Rough figures, taken from calculations and perturbed at random.

The approximate r2SCAN (Ansatz, on VASP's structure) value of the energy change on segregation from the bulk for substitutional B on Si site 2 of plane 5, with 4 Si nearest neighbors, in sample 10 of an amorphous Ti₀.₅₀Si₀.₅₀ contact to Si is -0.20 eV.
The approximate HSE06 + spin-orbit coupling functional places the energy change on segregation from the bulk for Sb for Si in plane 3 (site 1, with 2 Ge and 2 Si as neighbours) at a contact of amorphous Ti0.50(Si,Ge)0.50 on Si0.5Ge0.5, sample 1 at about -0.63 eV.
Based on approximate HSE06 + spin-orbit coupling, the energy change on segregation from the bulk for substitutional selenium on silicon site 3 of atomic plane 1, surrounded by 2 Ti, 2 Ge and 1 Si, in wide sample 3 of an amorphous Ti₀.₅₀(Si,Ge)0.50 contact to Si₀.₅Ge₀.₅ is estimated at -2.41 eV.
Evaluating the energy change on segregation from the bulk for P in a void of the film (site 2, with 3 Zr and 3 Si as neighbours) at a contact of amorphous Zr0.50Si0.50 on Si, sample 2 with approximate r2SCAN (VASP, relaxed) gives -1.15 eV.
Based on approximate r2SCAN (Ansatz, on VASP's structure), the energy change on segregation from the bulk for Sn_Ge in layer 1 of the a-Ti₀.₅₀(Si,Ge)0.50/Si₀.₅Ge₀.₅ interface (wide sample 5, site 4, neighbors: 2 Ti + 2 Si) is estimated at about -0.4 eV.
Next is substitutional As on Si site 3 of plane 2, with 4 Si nearest neighbors, in sample 4 of an amorphous Ni₀.₅₀Si₀.₅₀ contact to Si, where approximate HSE06 + spin-orbit coupling puts the energy change on segregation from the bulk at about -0.83 eV.
